Calculated results with some random noise added

We ran approximate HSE06 on Al at a Ti site in anatase TiO2 and found that its 0/-1 level relative to the VBM is 1.33 eV.

When an O atom at an interstitial site beside Zr substituting for Hf in HfO2 (Pca21) is calculated with approximate HSE06 (remark: the host may rearrange around Zr_Hf–O_i(+2)), the transition level above valence band (+2/0) is 0.42 eV.